Estimates for ideal, clean interfaces

Task: estimate the surrogate r2SCAN+rVV10 result for MoSi2-type TaNi₂(001) deposited on hexagonal Zn(0001).
Answer: work of separation 3.18 J/m²

Q: What does surrogate r2SCAN+rVV10 give for P63/mmc PdTe(0001) on Pnma SnSe(100) (remark: this method failed a lab check: work of separation)?
A: The work of separation is 0.99 J/m².

Task: estimate the surrogate r2SCAN+rVV10 result for trigonal Sb₂Te(0001) deposited on fcc Ni(100).
Answer: work of separation 2.03 J/m²

Q: What does surrogate r2SCAN+rVV10 give for fcc Pt(111) deposited on cubic PtAl(110)?
A: The work of separation is 3.9 J/m².

Q: What does surrogate r2SCAN+rVV10 give for monoclinic LaTaO₄(100) deposited on rhombohedral SrCN₂(011̄2)?
A: The work of separation is 1.37 J/m².

Q: What does surrogate r2SCAN+rVV10 give for cubic LaPt₂(110) deposited on cubic LaH₂(110)?
A: The work of separation is 2.25 J/m².

Q: What does surrogate r2SCAN+rVV10 give for Pmmn Ag3Sn(100) on Fm-3m Au(100)?
A: The work of separation is 2.24 J/m².

Q: What does surrogate r2SCAN+rVV10 give for trigonal TiTe₂(0001) deposited on cubic BaF₂(111) (remark: this method failed a lab check: work of separation)?
A: The work of separation is 0.22 J/m².

Q: What does surrogate r2SCAN+rVV10 give for cubic C(100) deposited on rock-salt KI(100)?
A: The work of separation is 0.6 J/m².

Q: What does surrogate r2SCAN+rVV10 give for tetragonal Nb₄N₅(001) deposited on tetragonal Nb₃Si₂(100)?
A: The work of separation is 3.48 J/m².

Q: What does surrogate r2SCAN+rVV10 give for R-3m Y2C(10-14) on P4/mbm RbAlF4(001) (remark: this method failed a lab check: work of separation)?
A: The work of separation is 0.18 J/m².

Task: estimate the surrogate r2SCAN+rVV10 result for cubic PtSn₂(110) deposited on γ-AgI(110) (remark: this method failed a lab check: work of separation).
Answer: work of separation 0.64 J/m²

Task: estimate the surrogate r2SCAN+rVV10 result for tetragonal Ni₂B(101) deposited on rhombohedral NaYS₂(101̄4) (remark: this method failed a lab check: work of separation).
Answer: work of separation 1.5 J/m²

Q: What does surrogate r2SCAN+rVV10 give for Fm-3m Pb(110) on Ama2 Sr2SnS4(010) (remark: this method failed a lab check: work of separation)?
A: The work of separation is 0.44 J/m².

Task: estimate the surrogate r2SCAN+rVV10 result for Cmcm Pd3Te2(021) on Cmc21 MoP2(010).
Answer: work of separation 1.73 J/m²

Q: What does surrogate r2SCAN+rVV10 give for TiSi(110) covered by Ni(111) (remark: this method has passed no lab check, and failed one on pairs that react)?
A: The work of separation is 3.87 J/m².

Task: estimate the surrogate r2SCAN+rVV10 result for cubic YZn(100) deposited on bcc Li(100).
Answer: work of separation 1.94 J/m²

Task: estimate the surrogate r2SCAN+rVV10 result for hexagonal YGa₂(101̄1) deposited on bcc Ta(110).
Answer: work of separation 3.39 J/m²

Q: What does surrogate r2SCAN+rVV10 give for chalcopyrite-type CuPN₂(101) deposited on tetragonal GeO₂(100)?
A: The work of separation is 1.19 J/m².

Q: What does surrogate r2SCAN+rVV10 give for WSi₂(001) covered by Ir(001) (remark: this method has passed no lab check, and failed one on pairs that react)?
A: The work of separation is 5.39 J/m².

Task: estimate the surrogate r2SCAN+rVV10 result for P63/mcm Y5Ge3(0001) on R-3m Sb(0001).
Answer: work of separation 1.64 J/m²

Task: estimate the surrogate r2SCAN+rVV10 result for P63/mmc Ti3AlC2(0001) on P63/mmc Ru(10-10).
Answer: work of separation 5.53 J/m²

Q: What does surrogate r2SCAN+rVV10 give for cubic LaSn₃(110) deposited on hexagonal Sc₅Ge₃(101̄0)?
A: The work of separation is 2.11 J/m².

Q: What does surrogate r2SCAN+rVV10 give for bcc V(110) deposited on hcp Tl(0001)?
A: The work of separation is 2.14 J/m².

Q: What does surrogate r2SCAN+rVV10 give for Zr-terminated Zr₂SnC(0001) covered by Pd(001) (remark: this method has passed no lab check, and failed one on pairs that react)?
A: The work of separation is 5.39 J/m².

Task: estimate the surrogate r2SCAN+rVV10 result for orthorhombic SrSn(111) deposited on bcc W(100).
Answer: work of separation 2.48 J/m²

Q: What does surrogate r2SCAN+rVV10 give for monoclinic Ta₆S(100) deposited on 413 MAX phase AlTi₄N₃(0001)?
A: The work of separation is 4.1 J/m².

Q: What does surrogate r2SCAN+rVV10 give for rock-salt InTe(110) deposited on fcc Pd(100)?
A: The work of separation is 2.35 J/m².

Q: What does surrogate r2SCAN+rVV10 give for Co(0001) on LiGaO2(100) (β-NaFeO2 structure) (remark: this method failed a lab check: a work of adhesion's change between two substrates)?
A: The work of separation is 1.81 J/m².

Task: estimate the surrogate r2SCAN+rVV10 result for orthorhombic Ru₄Si₃(001) deposited on cubic YB₁₂(100).
Answer: work of separation 3.85 J/m²

Task: estimate the surrogate r2SCAN+rVV10 result for Pnma ZrPtGe(100) on P21/c Pd7Se2(10-1).
Answer: work of separation 4.21 J/m²

Q: What does surrogate r2SCAN+rVV10 give for YB₆(111) covered by Pb(111) (remark: this method has passed no lab check, and failed one on pairs that react)?
A: The work of separation is 0.73 J/m².